Output of a DFT surrogate for real and hypothetical materials:

We ran ML-r²SCAN+rVV10 on two-layer 1T-Sn2CS2 (remark: this method failed a lab check) and found that its reversible work of separation per unit interface area is 0.310 J m-2.
When the tetragonal FeNi2Ta (213) surface [I4/mmm] is calculated with ML-r2SCAN meta-GGA, the surface energy γ is 2.76 J m-2.
When orthorhombic SSc2Se2 [Immm] is calculated with ML-r²SCAN and r²SCAN+rVV10, the ε(0) is 19.5.
We ran ML-r2SCAN meta-GGA on tetragonal AlCo2Pt9 [P4/mmm] and found that its ΔHf is -0.32 eV per atom.
We ran ML-r2SCAN meta-GGA on amorphous ZnO-BaO-TeO2 (molar ratio 78:15:7) (remark: a learned potential made the glass) and found that its DC dielectric constant is 13.2.
We ran ML-r²SCAN+rVV10 on monoclinic P3SbSe9 [Cc] and found that its ΔHf is -0.06 eV per atom.
When β-Al1.5In0.5O3/β-Al1.25In0.5Ga0.25O3 on β-AlGaO3(001) is calculated with an ML model of a dielectric-dependent hybrid with spin–orbit coupling (remark: this method failed a lab check), the conduction-band offset (β-Al1.25In0.5Ga0.25O3 minus β-Al1.5In0.5O3) is -0.40 eV.
When triclinic AlGe2Mg2NaSe10Tl2 [P1] is calculated with ML-HSE06 hybrid DFT, the high-frequency dielectric constant ε∞ is 5.99.
When the CaBi2/ZnO(000-1) metal-semiconductor junction is calculated with ML-r2SCAN meta-GGA, the interfacial energy is -1.38 J m-2.
We ran ML-r²SCAN+U and HSE06 on V3CdFe2Cl2O7 [I41/acd] and found that its ε(0) is 12.3.
We ran ML-r²SCAN+U and HSE06 on AlMnVO5 [P-1] and found that its ε(0) is 11.9.
When interstitial H in CaZrS3 [Pnma] is calculated with an ML model of the study of a defect (r²SCAN, against HSE06's band edges) (remark: further charges may be stable), the E_f(defect) at EF = (EV + EC)/2 for the most favorable chemical potentials is 0.82 eV.
When the SiSn (9.375% Sn)/SiGe (65.625% Ge) heterojunction on a (001) Si0.03Ge0.97 substrate is calculated with ML-HSE06 with spin–orbit coupling (remark: this method failed a lab check), the valence-band offset (Si0.90625Sn0.09375 minus Si0.34375Ge0.65625) is -0.22 eV.
We ran ML-r²SCAN with HSE06 band edges on CoIn2 on β-Ga2O3(-201) (remark: this method failed a lab check) and found that its Schottky barrier Φn is 0.52 eV.
We ran ML-r²SCAN+rVV10 on the (210) surface of Rb3As [Fm-3m] and found that its surface energy γ is 0.32 J m-2.
When the TiN(110)/ML GaS junction is calculated with ML-r²SCAN+rVV10 with HSE06 band edges (remark: this method failed a lab check), the Schottky barrier Φn is 0.87 eV.